Estimates for ideal, clean interfaces

## cubic SrHg (100)/trigonal Ta2C (0001)
ML-r2SCAN+rVV10 results
ideal work of separation: 2.52 J/m²

## Fm-3m PtIn2(110) on P-3m1 Hf2N2S(0001)
ML-r2SCAN+rVV10 results
remark: this method failed a lab check: work of separation
ideal work of separation: 0.95 J/m²

## CoAl (110) bonded to zircon-structured YVO4 (110)
ML-r2SCAN+rVV10 results
remark: this method failed a lab check: a work of adhesion's change between two substrates
ideal work of separation: 1.17 J/m²

## Sc (0001) bonded to TiAl-terminated antiperovskite-structured Ti3AlN (001)
ML-r2SCAN+rVV10 results
remark: this method has passed no lab check, and failed one on pairs that react
ideal work of separation: 3.03 J/m²

## NaCl-type TbN (100)/tetragonal LiOH (001)
ML-r2SCAN+rVV10 results
ideal work of separation: 1.5 J/m²

## Ni (111) bonded to orthorhombic perovskite-structured YAlO3 (001)
ML-r2SCAN+rVV10 results
remark: this method failed a lab check: a work of adhesion's change between two substrates
ideal work of separation: 1.63 J/m²

## R-3m CuRhO2(10-14) on R-3m CuInO2(01-12)
ML-r2SCAN+rVV10 results
ideal work of separation: 1.21 J/m²

## cubic MgAl2O4 (100)/orthorhombic PdS2 (001)
ML-r2SCAN+rVV10 results
ideal work of separation: 0.51 J/m²

## hexagonal GaN (0001)A/trigonal HfS2 (0001)
ML-r2SCAN+rVV10 results
ideal work of separation: 1.22 J/m²

## cubic TbHg (100)/rhombohedral Ga2O3 (01-12)
ML-r2SCAN+rVV10 results
remark: this method failed a lab check: work of separation
ideal work of separation: 3.32 J/m²

## trigonal Ti3O (0001)/tetragonal VNi3 (112)
ML-r2SCAN+rVV10 results
ideal work of separation: 5.32 J/m²

## orthorhombic Ir3Si4 (100)/orthorhombic IrSi (011)
ML-r2SCAN+rVV10 results
ideal work of separation: 4 J/m²

## cubic ThN (100)/trigonal Pr2O3 (01-11)
ML-r2SCAN+rVV10 results
remark: this method failed a lab check: work of separation
ideal work of separation: 1.61 J/m²

## Cu3Au (111) bonded to B-terminated rhombohedral MoB2-structured MoB2 (0001)
ML-r2SCAN+rVV10 results
remark: this method has passed no lab check, and failed one on pairs that react
ideal work of separation: 2.92 J/m²

## rhombohedral BaNiF6 (11-20)/rhombohedral RbSmS2 (0001)
ML-r2SCAN+rVV10 results
ideal work of separation: 0.64 J/m²

## CuAu (101) bonded to GeO2 (100) (rutile type)
ML-r2SCAN+rVV10 results
remark: this method failed a lab check: a work of adhesion's change between two substrates
ideal work of separation: 0.62 J/m²